A fitted model's guesses for known or invented materials.

[ML-r2SCAN] Al contact to AlAs(001): interfacial energy per unit area (γ_int) = 1.00 J m-2
[ML-r2SCAN] Mo3Ge contact to diamond(001): interfacial energy per unit area (γ_int) = 4.27 J m-2
[ML-r2SCAN] ScIn3 contact to CdS(10-10): interfacial energy per unit area (γ_int) = -0.50 J m-2
[ML-r2SCAN] WIr3 on Ge(111): interfacial energy per unit area (γ_int) = 1.09 J m-2
[ML-r2SCAN] TiSi contact to ZnS(001): interfacial energy per unit area (γ_int) = 0.27 J m-2
[ML-r2SCAN] Lu3Si5 contact to 3C-SiC(110): interfacial energy per unit area (γ_int) = 1.78 J m-2
[ML-r2SCAN] Hf2Ga3 contact to AlP(110): interfacial energy per unit area (γ_int) = 0.91 J m-2
[ML-r2SCAN] Lu5Si3 on Ge(110): interfacial energy per unit area (γ_int) = -0.24 J m-2
[ML-r2SCAN] Nb3Pt contact to AlN(0001): interfacial energy per unit area (γ_int) = 2.30 J m-2
[ML-r2SCAN] ZrZn2 contact to 6H-SiC(0001): interfacial energy per unit area (γ_int) = 0.99 J m-2
[ML-r2SCAN] ZrIr2 contact to BeTe(001): interfacial energy per unit area (γ_int) = 0.94 J m-2
[ML-r2SCAN] LaRh2 contact to Ge(111): interfacial energy per unit area (γ_int) = -0.37 J m-2
[ML-r2SCAN] Eu contact to InGaP2(110): interfacial energy per unit area (γ_int) = -2.73 J m-2
[ML-r2SCAN] Sc5Pb3 contact to GaAs(110): interfacial energy per unit area (γ_int) = -0.94 J m-2
[ML-r2SCAN] Ti2Pd3 contact to H-terminated diamond(111): interfacial energy per unit area (γ_int) = 0.53 J m-2
[ML-r2SCAN] YNi3 on CdSe(10-10): interfacial energy per unit area (γ_int) = -0.55 J m-2
[ML-r2SCAN] Mg5Ga2 contact to Si(110): interfacial energy per unit area (γ_int) = 0.74 J m-2
[ML-r2SCAN] NbCr2 contact to SiGe(110): interfacial energy per unit area (γ_int) = 0.54 J m-2
[ML-r2SCAN] Ga on AlSb(110): interfacial energy per unit area (γ_int) = 0.62 J m-2
[ML-r2SCAN] Zr2Ag contact to Ge(111): interfacial energy per unit area (γ_int) = -1.17 J m-2
[ML-r2SCAN] ErPt3 contact to 6H-SiC(000-1): interfacial energy per unit area (γ_int) = 1.02 J m-2
[ML-r2SCAN] RhSn2 contact to GaAs(001): interfacial energy per unit area (γ_int) = 0.92 J m-2
[ML-r2SCAN] PdSb2 contact to Si(110), with Li segregation: interfacial energy per unit area (γ_int) = 0.54 J m-2
[ML-r2SCAN] RhSn on GaAs(110): interfacial energy per unit area (γ_int) = 0.87 J m-2